Surrogate-model predictions for possibly hypothetical materials:

ML-DFT-r2SCAN gives Ni2RuS4 (nickel ruthenium sulfide) (space group P-1) an interband ε2 (3 eV) of 11.5.

ML-DFT-r2SCAN gives PMgGa4 (space group P-6m2) an interband ε2 (3 eV) of 17.1.

ML-DFT-r2SCAN predicts that intermetallic Zr5Ag4In (space group P4/mmm) has an interband ε2 (3 eV) of 11.0.

ML-DFT-r2SCAN gives intermetallic ScMg2Ga (space group P4/mmm) an interband ε2 (3 eV) of 11.4.

ML-DFT-r2SCAN gives CaHfZrN3 (space group P21/m) an interband ε2 (3 eV) of 3.36.

ML-DFT-r2SCAN predicts that intermetallic BaPt2Ga5 (space group Immm) has an interband ε2 (3 eV) of 10.3.

ML-DFT-r2SCAN predicts that intermetallic ScIrAuZn (space group I-4m2) has an interband ε2 (3 eV) of 13.7.

ML-DFT-r2SCAN gives intermetallic Ta4CoHg (space group P4/mmm) an interband ε2 (3 eV) of 19.0.

ML-r2SCAN+rVV10 predicts that SrBi2 (space group C2/m) has an interband ε2 (3 eV) of 13.2.

ML-DFT-r2SCAN gives intermetallic ZrAu3Ga3 (space group P63/m) an interband ε2 (3 eV) of 17.9.

ML-DFT-r2SCAN predicts that intermetallic SrPd2Zn (space group Fm-3m) has an interband ε2 (3 eV) of 7.67.

ML-DFT-r2SCAN predicts that Hf18Ge6P4S11 (space group P3112) has an interband ε2 (3 eV) of 10.8.